Estimated by a model fitted to DFT

| Crystal | Theory | Remark | Result |
|---|---|---|---|
| Fm-3m PtIn2 (110) covered by C2/m TaTe2 (20-1) | estimated r2SCAN+rVV10 | - | work of separation per unit area 0.84 J m-2 |
| Ru (0001) deposited on Si-terminated W5Si3 (110) | estimated r2SCAN+rVV10 | this method has passed no lab check, and failed one on pairs that react | interface separation energy 4.44 J m-2 |
| P-3m1 MgO2H2 (0001) covered by P42/mnm Ti2N (210) | estimated r2SCAN+rVV10 | this method failed a lab check: work of separation | work of separation per unit area 0.88 J m-2 |
| P-6m2 WC (10-10) covered by Cmcm Nb2B3 (010) | estimated r2SCAN+rVV10 | - | work of separation per unit area 5.01 J m-2 |
| P63/mcm Zr5Si3 (10-10) covered by Pm-3m TbHg (100) | estimated r2SCAN+rVV10 | - | work of separation per unit area 2.98 J m-2 |
| P-3m1 ZrSe2 (0001) covered by I41/amd BaCu2O2 (100) | estimated r2SCAN+rVV10 | - | work of separation per unit area 0.7 J m-2 |
| Pmc21 InGaN2 (100) [wurtzite (11-20)] covered by Fm-3m LiBr (110) | estimated r2SCAN+rVV10 | - | work of separation per unit area 0.61 J m-2 |
| CuZn (110) deposited on ZrSiO4 (101) | estimated r2SCAN+rVV10 | this method failed a lab check: a work of adhesion's change between two substrates | interface separation energy 1.19 J m-2 |